Estimates, from a fitted model

Each compound, then its ML-estimated band-gap energy [electronvolts]
CdO4Yb2 = 4.11
Cl9Rb3Tb2 = 6.22
Ca3Cu2Br0.8Cl1.2O4 = 1.50
H3InP0.4N1.6 = 2.63
tetragonal TiO1.8Te0.2 (space group I41/amd, no. 141) = 1.19
Cd2Si0.75Ge0.25S4 = 2.98
BaTi0.92Zr0.08O3 = 3.26
Nb2V3O9 = 0.79
HLaO5Te = 4.03
Sr2TiWO6 = 0.58
NbTe0.8S3.2 = 1.04
Cd0.9Hg0.1S = 2.07
MoS1.76Se0.24 = 1.81
C2Cl2O8S2W = 3.08
Tb0.2Ho2.8SiHg0.5Se7 = 1.87
Tl1.6Cs0.4GePbS4 = 2.04
Ag2In2S6Si = 2.41
K2S9Sb2Y2 = 2.07
LiNb0.69Ta0.31O3 = 3.91
CuS3SrY = 2.55
V2Co2.4Ni0.6O8 = 1.93
Li0.08LaTa2Ag0.92O7 = 3.59
Be2Bi2Sm = 0.19
Ca7N6Ni2 = 1.02
CsF6Ta = 7.80
Br3CaRb = 6.45
As2CeNaS6 = 1.97
Zn0.977Al0.023O = 3.34
MoRe0.01Se1.99 = 1.43
Cu2ZnSn0.37Si0.63S4 = 2.23
La1.21Sc0.79S3 = 2.08
Ga1.9Cu0.1Se2.95 = 1.97